Machine-learning estimates, not calculations

formula	theory	remark	work of separation [J/m²]
post-perovskite CaPtO3(001) on top of rhombohedral Ga3PO7(11-20)	ML-estimated r²SCAN+rVV10	-	2
α-Th(100) on top of perovskite CaSnO3(010)	ML-estimated r²SCAN+rVV10	this method failed a lab check: work of separation	4.7
tetragonal Co2B(101) on top of D03 Fe3Si(100)	ML-estimated r²SCAN+rVV10	-	4.6
orthorhombic PdGe(111) on top of orthorhombic ScAlO3(100)	ML-estimated r²SCAN+rVV10	this method failed a lab check: work of separation	1
B2 ErMg(111) on top of orthorhombic LaGaO3(110)	ML-estimated r²SCAN+rVV10	this method failed a lab check: work of separation	2.7
tetragonal BaTiO3(110) on top of perovskite GdScO3(100)	ML-estimated r²SCAN+rVV10	-	2.8
bcc Li(111) on top of tetragonal TiAl(001)	ML-estimated r²SCAN+rVV10	-	2.3
Pm-3m LaZn(110) on I-42m NiSi3P4(102)	ML-estimated r²SCAN+rVV10	this method failed a lab check: work of separation	2.3
Au(001) deposited on Mo2N(001) (anti-anatase structure)	ML-estimated r²SCAN+rVV10	this method has passed no lab check, and failed one on pairs that react	2.7
B2 HoMg(110) on top of TiO2(110) [P4_2/mnm]	ML-estimated r²SCAN+rVV10	this method failed a lab check: work of separation	2.9
R-3m LiPb(11-20) on Fm-3m PbS(110)	ML-estimated r²SCAN+rVV10	this method failed a lab check: work of separation	0.8
hexagonal Cr2AlC(10-10) on top of bcc Na(100)	ML-estimated r²SCAN+rVV10	-	1